Estimated by a model fitted to DFT

We ran ML-r2SCAN+rVV10 on I4/mcm Nb5Si3(110) on Pm-3m Sr3BiN(110) (remark: this method failed a lab check: work of separation) and found that its work of separation is 1.76 J/m^2.
We ran ML-r2SCAN+rVV10 on SrMg2N2(0001) with a TbMg(100) overlayer (remark: this method failed a lab check: work of separation) and found that its work of separation is 1.63 J/m^2.
When ZnSnAs2(110) with a NdGa2(10-11) overlayer is calculated with ML-r2SCAN+rVV10 (remark: this method failed a lab check: work of separation), the work of separation is 1.61 J/m^2.
We ran ML-r2SCAN+rVV10 on P63/mmc Re(10-10) on Pnma Co2Si(101) and found that its work of separation is 5.53 J/m^2.
When LaPd3(111) with a hexagonal NbN(10-11) overlayer is calculated with ML-r2SCAN+rVV10, the work of separation is 2.83 J/m^2.
We ran ML-r2SCAN+rVV10 on BaPbO3(001) with a VN(100) overlayer (remark: this method failed a lab check: work of separation) and found that its work of separation is 3.31 J/m^2.
We ran ML-r2SCAN+rVV10 on tetragonal PbTiO3(100) with a Sb2Se3(100) overlayer and found that its work of separation is 0.42 J/m^2.
When Pt2B(10-10) with a Ti2GaN(0001) overlayer is calculated with ML-r2SCAN+rVV10, the work of separation is 5.64 J/m^2.